Estimates from a network trained on simulations for real and hypothetical materials.

We ran ML-r2SCAN+U on GaPtO4 (space group Cmmm) and found that its zero-point energy is 74.2 meV per atom. We ran ML-DFT (r2SCAN) on Sr₃SO₆ (space group R-3, #148) and found that its zero-point energy is 68.6 meV per atom.